Machine-learning estimates, not calculations

BaO(100) (Fm-3m)/NaF(100) (Fm-3m) junction | ML-predicted r2SCAN+rVV10 | ideal work of separation (W_sep): 0.3 J/m^2
Cu2HgSiTe4(110) (I-42m)/LiAlSi(110) (F-43m) junction | ML-predicted r2SCAN+rVV10 | ideal work of separation (W_sep): 0.9 J/m^2
C2/m Nb6C5(11-1) on Fm-3m Pt(100) | ML-predicted r2SCAN+rVV10 | ideal work of separation (W_sep): 4.7 J/m^2
MnPt(101) (P4/mmm)/CaHI(001) (P4/nmm) junction | ML-predicted r2SCAN+rVV10 (remark: this method failed a lab check: work of separation) | ideal work of separation (W_sep): 0.3 J/m^2
K(100) (Im-3m)/BaTiF6(10-10) (R-3m) junction | ML-predicted r2SCAN+rVV10 (remark: this method failed a lab check: work of separation) | ideal work of separation (W_sep): 0.8 J/m^2
PdGe(011) (Pnma)/Re(10-10) (P6_3/mmc) junction | ML-predicted r2SCAN+rVV10 | ideal work of separation (W_sep): 3.2 J/m^2
Pt(111) (Fm-3m)/MgPdF6(01-12) (R-3) junction | ML-predicted r2SCAN+rVV10 (remark: this method failed a lab check: work of separation) | ideal work of separation (W_sep): 1 J/m^2
TiSe(10-10) (P6_3/mmc)/LiOH(001) (P4/nmm) junction | ML-predicted r2SCAN+rVV10 (remark: this method failed a lab check: work of separation) | ideal work of separation (W_sep): 0.2 J/m^2
LaPt2(110) (Fd-3m)/V3Ge(110) (Pm-3n) junction | ML-predicted r2SCAN+rVV10 | ideal work of separation (W_sep): 4.2 J/m^2
BaSe(100) (Fm-3m)/Ca4P2O(001) (I4/mmm) junction | ML-predicted r2SCAN+rVV10 | ideal work of separation (W_sep): 1.1 J/m^2
InSe(0001) (P6_3/mmc)/Ba3MgNb2O9(11-20) (P-3m1) junction | ML-predicted r2SCAN+rVV10 | ideal work of separation (W_sep): 0.4 J/m^2
Pnma TiB(101) on Pm-3m RuAl(100) | ML-predicted r2SCAN+rVV10 | ideal work of separation (W_sep): 6.5 J/m^2